Estimates, from a fitted model

Columns: ML-estimated melting point [K]; ML-estimated hardness [GPa]; ML-estimated formation enthalpy [eV/atom]; ML-estimated thermal conductivity k [W/mK]
LuBr3 is 1200, 0.72, -2.1, 1.5
SrFe3 is 1300, 3.31, 0.13, 11
CeGePt$_{3}$ is 1600, 4.75, -1.0, 6.9
Sn$_{5}$Rh$_{3}$F$_{19}$ is 820, 3.74, -2.2, 1.9
Ag$_{3}$Bi$_{2}$I$_{9}$ is 660, 0.65, -0.36, 0.27
hexagonal LuGa$_{2}$ (No. 194) is 1500, 3.42, -0.62, 21
Cu$_{5}$Ir$_{2}$ is 1400, 3.30, 0.05, 52
Sb4Se5Cl2 is 720, 0.68, -0.40, 0.79
Sr$_{3}$Rh$_{2}$O$_{6}$ is 1800, 7.6, -2.2, 2.3
TmRu is 2000, 2.21, -0.49, 77
Ru0.75Rh0.25S1.92 is 1700, 14.7, -0.64, 13
CsCd$_{2}$ is 560, 0.93, -0.13, 7.5
ReSeI is 1100, 2.27, -0.34, 1.7
CaBe2As2O8 is 1500, 5.9, -2.4, 3.2
Pnma PbS2 is 1000, 1.45, -0.36, 1.3
Co$_{0.2}$B$_{0.8}$I$_{3}$ is 470, 1.20, -0.21, 1.0